crystal, space group, case, theory, remark, result
Ba5Ga6O14, P21/c, "(100) surface plane, from the bulk band edges", ML-r2SCAN meta-GGA, -, valence band maximum below the vacuum level 4.84 eV
yttrium disulfide, C2/m, -, ML-r²SCAN+rVV10, without LO-TO splitting, highest-frequency Γ mode without LO–TO splitting 481 cm⁻¹
GdV2Al20, Fd-3m, -, ML-r2SCAN meta-GGA, -, predicted energy band gap 0.00 eV
a-CoIrB (atomic ratio Co:Ir:B = 82:2:16), -, -, ML-r2SCAN meta-GGA, a learned potential made the glass, density 8.84 g/cm3
"Ir3Co on an amorphous HfO2 substrate, with 7 O/nm² at the interface", -, -, ML-r2SCAN meta-GGA, a learned potential made the glass; this method failed a lab check, eWF 5.75 eV
SLAO, R3, -, ML-HSE06 hybrid DFT, -, static relative permittivity 22.2
PdIrSi2, P21/m, -, ML-PBEsol + SOC, -, resistivity ρ at 300 K 29.7 μΩ cm
P42/nmc HfO2(101) on Pna21 ZnGeN2(100), -, -, ML-r²SCAN+rVV10 with HSE06 band edges, -, Ev(HfO2) - Ev(ZnGeN2) -1.84 eV
Ca2Al2O5, C2, "O and Ca on each other's sites, charge: 0", ML-r2SCAN meta-GGA, -, formation energy of a close antisite pair 7.72 eV
cubic NaCl(100) with a cubic PrMg2(100) overlayer, -, -, ML-r²SCAN+rVV10, this method failed a lab check, ideal work of separation (W_sep) 0.37 J/m2
Y4CoPd3, Pmm2, (010) surface plane, ML-r2SCAN meta-GGA, -, OH adsorption energy using the regularized-restored SCAN (r²SCAN) functional -2.28 eV
SrMgAl, C2/m, -, ML-r2SCAN meta-GGA, -, ΔEf -0.16 eV/atom